Machine-learning estimates, not calculations

SrHBr (001) (P4/nmm)/InSe (0001) (R3m) was studied in ML-estimated r²SCAN+rVV10, where its interface separation energy equals 0.17 J m⁻². Pm-3m ScPt(110) on Pa-3 PdSb2(111) was studied in ML-estimated r²SCAN+rVV10, where its interface separation energy equals 2.18 J m⁻². Within ML-estimated r²SCAN+rVV10, NbC (100) (Fm-3m)/Cu2CdSiS4 (010) (Pmn21) (remark: this method failed a lab check: work of separation) is found to have an interface separation energy of 0.9 J m⁻². I4/mmm TiAl3(101) on I41/amd NbBO4(110) was studied in ML-estimated r²SCAN+rVV10 (remark: this method failed a lab check: work of separation), where its interface separation energy equals 2.48 J m⁻².